# Surrogate-model predictions for possibly hypothetical materials (not first-principles results)

With ML-r2SCAN+rVV10, we obtain for rhombohedral MgAl2Se4(0001)/monoclinic LuNbO4(110) an interface dipole potential step ΔV of -0.14 eV.
Calculations on Fm-3m CaS(100) on P-4m2 CdZnTe2(001) [zincblende (100)] with ML-r2SCAN+rVV10 yield an interface dipole potential step ΔV of -1.32 eV.
Calculations on bcc Nb(111)/HoI3(001) (Cmcm) with ML-r2SCAN+rVV10 yield an interface dipole potential step ΔV of -0.46 eV.
Calculations on rhombohedral Y6WO12(11-20)/orthorhombic InSbS3(001) with ML-r2SCAN+rVV10 yield an interface dipole potential step ΔV of -1.64 eV.
Calculations on monoclinic Ta2O5(100)/cubic AgCl(100) with ML-r2SCAN+rVV10 yield an interface dipole potential step ΔV of 0.35 eV.
Calculations on spinel ZnRh2O4(110)/monoclinic Bi2In4S9(101), lattice match 3 with ML-r2SCAN+rVV10 yield an interface dipole potential step ΔV of 0.68 eV.
Calculations on cubic BaF2(110)/tetragonal BaTe3(001) with ML-r2SCAN+rVV10 yield an interface dipole potential step ΔV of -0.44 eV.
Calculations on rock-salt LiF(100)/tetragonal InGaSb2(100) [zincblende (110)] with ML-r2SCAN+rVV10 yield an interface dipole potential step ΔV of -0.52 eV.